These calculated values have been blurred a little, so none is exact

| formula | space group | case | functional | remark | result |
|---|---|---|---|---|---|
| monoclinic HfO$_{2}$ | P2$_{1}$/c | Si substituting for Hf complexed with an interstitial H atom | approximate HSE06 | - | pairing energy (positive means attraction) for Si$_{\mathrm{Hf}}$[0] + H$_{\mathrm{i}}$[+] -> (Si$_{\mathrm{Hf}}$–H$_{\mathrm{i}}$)[+] 0.87 eV |
| wurtzite GaN | - | S substituting for N complexed with a Ga vacancy | approximate HSE06 | S_N–v_Ga can rearrange into a lower defect | pairing energy (positive means attraction) for S$_{\mathrm{N}}$[+] + V$_{\mathrm{Ga}}$[3−] -> (S$_{\mathrm{N}}$–V$_{\mathrm{Ga}}$)[2−] 3.23 eV |
| monoclinic ZrO2 | P21/c | Si on Zr's site next to interstitial O | approximate HSE06 | - | pairing energy (positive means attraction) for Si$_{\mathrm{Zr}}$[0] + O$_{\mathrm{i}}$[2−] -> (Si$_{\mathrm{Zr}}$–O$_{\mathrm{i}}$)[2−] 0.72 eV |